Neither calculated nor measured, every value below is a machine-learned model's estimate of what the named method would find. Some random noise has been added.

The ML-DFT-HSE06 value of the pair binding energy (neutral pair from neutral constituents, isolated defects minus complex) for a defect pair of the N self-interstitial and Nb in an interstitial position in 2H-aluminum nitride is 4.6 eV.
Modelling the defect in diamond-cubic Ge (Fd-3m) made by adding an interstitial manganese atom to a cluster of one Sb substituted next to a vacancy (remark: all defects neutral) with ML-DFT-HSE06, one finds that the incremental interstitial binding energy is 3.6 eV.
Property: segregation energy per atom (most stable interface position minus a position inside the semiconductor); system: a single chromium interstitial at the interface that Si(001) forms with AuCu3 (remark: an idealized interface); ML-DFT-r2SCAN value: -1.3 eV.
The ML-DFT-r2SCAN data give the segregation energy (best interface site versus semiconductor bulk, negative values favour pile-up) for one indium atom in place of a host Ge atom at the boundary between Ge(111) and a film of Mo3Si (A15) (remark: an idealized interface) as -0.79 eV.
Q: What is the ML-DFT-r2SCAN interface segregation energy (lowest-energy interface site minus semiconductor bulk site) for selenium occupying one Si site at the Si(110) face beneath a layer of Ti (hcp) (remark: an idealized interface)? A: -2.4 eV.
Within the ML-DFT-r2SCAN approximation, the segregation energy per atom (most stable interface position minus a position inside the semiconductor) for one carbon atom in place of a host Si atom at the buried interface of Cd-covered Si(001) (remark: an idealized interface) takes the value 0.00 eV.
With the ML-DFT-HSE06 functional, the binding energy (positive if they attract) (between neutral defects) for the iron interstitial adjacent to arsenic at a substitutional site in diamond cubic silicon works out to 0.48 eV.
The ML-DFT-r2SCAN functional places the dopant segregation energy (best interface site relative to the semiconductor interior, negative if the interface is preferred) for an interstitial chromium atom at the boundary between Si(111) and a film of Ti2Ga3 (remark: an idealized interface) at -2.4 eV.
In the ML-DFT-HSE06 description of a missing Si atom adjacent to Mg at the Si position (v<sub>Si</sub>–Mg<sub>Si</sub>) in tetragonal hafnium silicate (HfSiO<sub>4</sub>) (No. 141), the binding energy (positive if they attract) (between neutral defects) is 1.5 eV.
Applied to substitutional carbon on the Si site at an interface site in the Ti3Ir/Si(110) stack (remark: an idealized interface), ML-DFT-r2SCAN gives the segregation energy (energy change on moving the dopant from inside the semiconductor to its most stable interface site) as -0.36 eV.
Evaluating the relaxed separation work (lower of the values for leaving the impurity on the film or on the substrate) for a layer of Ti(0001) on a substrate of TeO2(101) (paratellurite structure) with 4.6 atoms/nm² of oxygen sandwiched between them (remark: not checked against measurements) with ML-DFT-r2SCAN gives 5.21 J/m².
Estimated work of adhesion (energy per area to part the interface into relaxed surfaces, leaving the impurity where the energy is lower) for an interface holding 2.6 atoms/nm² of boron between Pd(001) and TiO2(110) (rutile structure) (remark: this method failed a lab check: a work of adhesion's change between two substrates) (ML-r2SCAN+rVV10): 1.3 J/m².
